Properties predicted by machine learning for known or invented materials.

When V_Ba in monoclinic barium lanthanum oxide Ba2La2O5 [C2/m, #12] (growth conditions giving the lowest defect formation energy) is calculated with ML-r²SCAN with HSE06 band edges (remark: further charges may be stable), the ΔHf (EF = E_VBM + Eg/2) is 0.34 eV. When ML α-In2Se3 (tetrahedral In down) on a Hf(10-10) electrode is calculated with ML-r²SCAN+rVV10 with HSE06 band edges (remark: this method failed a lab check), the Ec − EF at the interface is 0.40 eV. When monoclinic Ca1 La1 N3 Nb2 O3 (021) [Pm, #6] is calculated with ML-DFT (r2SCAN), the γ_surf is 1.38 J m⁻². We ran ML-r²SCAN+rVV10 on ML HfSe2 on a Ti2CCl2 electrode and found that its unrelaxed W_sep is 0.24 J m⁻². We ran ML-DFT (r2SCAN) on monoclinic Ga1 H2 O4 Tl1 [P21/m, #11] and found that its electronic part of the relative permittivity at the r²SCAN level is 4.38. We ran ML-DFT (r2SCAN) on orthorhombic copper hafnium oxide Cu2HfO4 [Imma, #74] and found that its formation energy from the elements is -1.91 eV/atom. We ran an ML model of a learned potential on amorphous Al10Ga3Se87 and found that its dens. is 4.01 g/cm3. We ran ML-r²SCAN+U on monoclinic nickel indium aluminum oxide Ni2InAlO5 [C2/m, #12] and found that its incompressibility is 180 GPa. We ran ML-HSE06 on a learned potential's paths on Ca vacancy hopping in trigonal calcium niobium oxide Ca5Nb4O15 [P-3c1, #165] (ion charge: 2, path: the easiest) and found that its diffusion energy barrier is 0.76 eV. When amorphous Bi67S33 oxide is calculated with ML-r²SCAN+rVV10 (remark: a learned potential made the glass), the formation energy is -1.57 eV/atom. When tungsten in aluminum at 400 K is calculated with ML-DFT (r2SCAN), the grain boundary segregation free energy is -0.37 eV. When tetragonal mercury magnesium selenide HgMg2Se3 [I-4m2, #119] is calculated with ML-r²SCAN+rVV10, the incompressibility is 51.5 GPa. When amorphous Si51Zr39Nb10 oxide is calculated with ML-r²SCAN+rVV10 (remark: a learned potential made the glass), the modulus of elasticity in tension is 80 GPa. We ran ML-DFT (r2SCAN) on monoclinic Cr12 Pd5 Rh5 Sn1 Zn1 [P2/m, #10] and found that its formation energy from the elements is -0.14 eV/atom. We ran ML-DFT (r2SCAN) on orthorhombic Ga2 Hf1 In2 Mn1 Zr2 [Pnc2, #30] and found that its Drude plasma frequency is 2.66 eV. When cubic intermetallic ScZrRuCu [F-43m, #216] is calculated with ML-DFT (r2SCAN), the predicted energy band gap is 0.00 eV.